Machine-learning estimates, not calculations

We ran surrogate r²SCAN+rVV10 on cubic PtAl(100) on rhombohedral LiPb(01-12) and found that its work of separation is 1.66 J/m². When CuPd(110) in contact with B-ended aluminium diboride-structured NbB2(0001) is calculated with surrogate r²SCAN+rVV10 (remark: this method has passed no lab check, and failed one on pairs that react), the work of separation is 3.68 J/m². We ran surrogate r²SCAN+rVV10 on Cmcm NbB(010) on Fm-3m HfB12(100) and found that its work of separation is 4.96 J/m². We ran surrogate r²SCAN+rVV10 on tetragonal Nb4N5(100) on tetragonal AuBr(001) (remark: this method failed a lab check: work of separation) and found that its work of separation is 1.22 J/m². We ran surrogate r²SCAN+rVV10 on cubic LaSb(100) on orthorhombic ZrPtGe(001) and found that its work of separation is 1.85 J/m². When rhombohedral MoB2(10-11) on orthorhombic Cr3C2(101) is calculated with surrogate r²SCAN+rVV10, the work of separation is 4.8 J/m². When orthorhombic HfGe2(010) on W(100) (Im-3m) is calculated with surrogate r²SCAN+rVV10, the work of separation is 4.26 J/m². When cubic Pd(111) on hexagonal YSi2(10-11) is calculated with surrogate r²SCAN+rVV10, the work of separation is 3.7 J/m². When tetragonal SrGa4(101) on cubic ScNiSb(110) is calculated with surrogate r²SCAN+rVV10 (remark: this method failed a lab check: work of separation), the work of separation is 1.76 J/m². We ran surrogate r²SCAN+rVV10 on trigonal Zr5Te6(10-11) on cubic ThGe(100) and found that its work of separation is 0.89 J/m². We ran surrogate r²SCAN+rVV10 on cubic Pb(100) on orthorhombic HfGe2(010) and found that its work of separation is 1.33 J/m². When tetragonal W5Si3(101) on tetragonal MoO2(100) is calculated with surrogate r²SCAN+rVV10, the work of separation is 2.71 J/m². When Ir(001) on ZnTiO3(10−14) (ilmenite structure) is calculated with surrogate r²SCAN+rVV10 (remark: this method failed a lab check: a work of adhesion's change between two substrates), the work of separation is 1.54 J/m². We ran surrogate r²SCAN+rVV10 on cubic SiGe(110) on rhombohedral LaAlO3(10-14) and found that its work of separation is 2.24 J/m². We ran surrogate r²SCAN+rVV10 on cubic NiSi2(111) on rhombohedral Zr3O(0001) and found that its work of separation is 3.8 J/m². When hexagonal Ni3N(0001) on hexagonal PtSn(10-11) is calculated with surrogate r²SCAN+rVV10, the work of separation is 3.22 J/m². When R-3m MgCN2(11-20) on P63/mmc BN(0001) is calculated with surrogate r²SCAN+rVV10, the work of separation is 0.33 J/m². We ran surrogate r²SCAN+rVV10 on orthorhombic VB(010) on orthorhombic YSi(010) and found that its work of separation is 2.67 J/m². When cubic AcH2(111) on cubic InP(110) is calculated with surrogate r²SCAN+rVV10 (remark: this method failed a lab check: work of separation), the work of separation is 1.25 J/m². We ran surrogate r²SCAN+rVV10 on Pm-3m HoHg(100) on Pm-3m ScRh3(100) and found that its work of separation is 4.29 J/m². When orthorhombic HfGeTe4(010) on cubic Na3OCl(110) is calculated with surrogate r²SCAN+rVV10, the work of separation is 0.35 J/m². When TaN(10-11) (P-62m) on orthorhombic KAuO2(001) is calculated with surrogate r²SCAN+rVV10 (remark: this method failed a lab check: work of separation), the work of separation is 0.39 J/m². When Fm-3m Ir(111) on Im-3m Mo(110) is calculated with surrogate r²SCAN+rVV10, the work of separation is 6.12 J/m². When F-43m BeTe(110) on Fd-3m ZnCr2O4(110) is calculated with surrogate r²SCAN+rVV10, the work of separation is 1.7 J/m².